Calculated results with some random noise added

approximate r2SCAN run on θ-Al2O3, diffusing Mg interstitials with charge +2 finished: activation energy for migration (along [0 1 0]) = 0.65 eV
approximate r2SCAN run on SiO2, Ge interstitial [0], α-quartz (remark: r2SCAN's barrier changed by +0.38 eV from the smaller supercell to the larger, so it may not be converged in the cell's size; The lowest form's or the saddle's largest moves, in the smaller cell and then in HSE06, add up to over 0.8 Å, so HSE06's value is less sure) finished: migration barrier (along [0 0 1]) = 1.72 eV
approximate HSE06 run on GeO2, Ti_i [+2], α-quartz (remark: At the highest saddle the closed shell isn't the lowest electronic state) finished: migration energy (in all three dimensions) = 2.51 eV
approximate r2SCAN run on MgO, Cd_Mg-V_Mg pair with charge -2, rock-salt finished: energy barrier for diffusion (excluding formation) (in all three dimensions) = 2.04 eV
approximate r2SCAN run on HfO2 [P21/c], interstitial Co diffusion, monoclinic, charge 0, unpaired electrons: 1 finished: migration energy (within the (1 0 0) plane) = 2.1 eV
approximate HSE06 run on In2O3 [Ia-3], C(i)^+4, bixbyite finished: migration enthalpy (in all three dimensions) = 1.58 eV
approximate r2SCAN run on orthorhombic NiSi, substitutional Ge on the Si sublattice diffusing with a Si vacancy finished: activation energy for migration (along [0 1 0]) = 1.6 eV
approximate HSE06 run on AlAs [F-43m], interstitial Cl diffusion, zinc-blende, charge +1 finished: migration barrier (in all three dimensions) = 1.37 eV
approximate HSE06 run on zinc-blende InP, Mn atom at an interstitial site in charge state +2, unpaired electrons: 5 finished: diffusion barrier (in all three dimensions) = 1.17 eV
approximate r2SCAN run on LaAlO3, mobile interstitial Na in the +1 charge state, rhombohedral finished: migration energy (in all three dimensions) = 1.17 eV
approximate r2SCAN run on YOF [R-3m], Fe on the Y site paired with a Y vacancy with charge -3, rhombohedral, unpaired electrons: 5 finished: energy barrier for diffusion (excluding formation) (within the (0 0 1) plane) = 3.19 eV
approximate HSE06 run on ZnTe [F-43m], interstitial Sn diffusion, zinc-blende, charge +2 finished: activation energy for migration (in all three dimensions) = 0.45 eV
approximate HSE06 run on C, interstitial Hf carrying total charge +1, diamond-cubic, unpaired electrons: 1 (remark: In r2SCAN a form with the displaced host atom further from the guest, or the host further rearranged, lies up to 1.2 eV below the lowest compact form) finished: migration enthalpy (in all three dimensions) = 2.37 eV
approximate r2SCAN run on ZrO2 [P21/c], Sb_int with charge -1, monoclinic finished: diffusion barrier (within the (1 0 0) plane) = 1.82 eV
approximate r2SCAN run on TiO2 [I41/amd], B migration by the interstitial mechanism, anatase, charge +3 finished: migration barrier (in all three dimensions) = 1.15 eV
approximate r2SCAN run on fcc Au, W_Au + V_Au complex finished: migration enthalpy (in all three dimensions) = 1.25 eV
approximate r2SCAN run on fluorite CaF2, Au atom at an interstitial site carrying total charge -1 (remark: In r2SCAN a form with the displaced host atom further from the guest, or the host further rearranged, lies up to 0.6 eV below the lowest compact form; The lowest form's or the saddle's largest moves, in the smaller cell and then in HSE06, add up to over 0.8 Å, so HSE06's value is less sure) finished: migration enthalpy (within the (1 1 1) plane) = 0.39 eV
approximate HSE06 run on BN, Zn_B with a neighbouring V_B in charge state -4, zinc-blende (remark: The guest and the vacancy have formal charges of one sign, so they may repel, and be kept together only by the definition) finished: diffusion barrier (in all three dimensions) = 3.15 eV
approximate r2SCAN run on ZnSe, Al_int in the +1 charge state, zinc-blende finished: migration barrier (in all three dimensions) = 1.27 eV
approximate r2SCAN run on Ag [Fm-3m], interstitial H, fcc finished: migration barrier (in all three dimensions) = 0.2 eV
approximate r2SCAN run on GaAs, Y on Ga moving with a neighbouring V_Ga carrying total charge -3, zinc-blende finished: migration barrier (in all three dimensions) = 2.23 eV
approximate r2SCAN run on bulk 2H-WS2, N_S-V_S pair in charge state +1 finished: activation energy for migration (within the (0 0 1) plane) = 3.69 eV
approximate HSE06 run on bulk 2H-WSe2, 0 state of Ru interstitial, unpaired electrons: 2 finished: migration barrier (within the (0 0 1) plane) = 0.58 eV
approximate r2SCAN run on ZrSiO4, interstitially diffusing Mo [+2], zircon-type, unpaired electrons: 2 finished: hopping barrier for long-range diffusion (along [0 0 1]) = 1.72 eV
approximate r2SCAN run on Y3Al5O12 [Ia-3d], migration of interstitial Na, garnet, charge +1 finished: migration barrier (along [1 -1 1]) = 0.8 eV
approximate r2SCAN run on wurtzite AlN, Ti interstitial in charge state +2, unpaired electrons: 2 (remark: r2SCAN's barrier changed by +0.32 eV from the smaller supercell to the larger, so it may not be converged in the cell's size; The lowest form's or the saddle's largest moves, in the smaller cell and then in HSE06, add up to over 0.8 Å, so HSE06's value is less sure) finished: diffusion barrier (within the (0 0 1) plane) = 2.69 eV
approximate HSE06 run on CdTe [F-43m], B migration by the interstitial mechanism, zinc-blende, charge +3 finished: hopping barrier for long-range diffusion (in all three dimensions) = 1.08 eV
approximate r2SCAN run on GaP, vacancy-mediated S_P (V_P partner) in charge state -2, zinc-blende finished: migration energy (in all three dimensions) = 2.85 eV
approximate HSE06 run on ZnO [P63mc], +5 state of mobile interstitial P, wurtzite (remark: r2SCAN's barrier changed by +0.45 eV from the smaller supercell to the larger, so it may not be converged in the cell's size; In r2SCAN another form that isn't compact lies up to 0.2 eV below the one that the barrier counts from) finished: hopping barrier for long-range diffusion (in all three dimensions) = 2.77 eV
approximate r2SCAN run on GaN [P63mc], migration of interstitial Si, wurtzite, charge +2 (remark: In r2SCAN a form with the displaced host atom further from the guest, or the host further rearranged, lies up to 0.3 eV below the lowest compact form) finished: energy barrier for diffusion (excluding formation) (within the (0 0 1) plane) = 1.23 eV
approximate r2SCAN run on Nb [Im-3m], vacancy-mediated Ge diffusion, bcc, on Nb's site, paired with a vacancy of Nb finished: migration enthalpy (in all three dimensions) = 0.78 eV
approximate r2SCAN run on ZnS [F-43m], Sn interstitial in charge state 0, zinc-blende (remark: The lowest form's or the saddle's largest moves, in the smaller cell and then in HSE06, add up to over 0.8 Å, so HSE06's value is less sure) finished: migration enthalpy (in all three dimensions) = 0.5 eV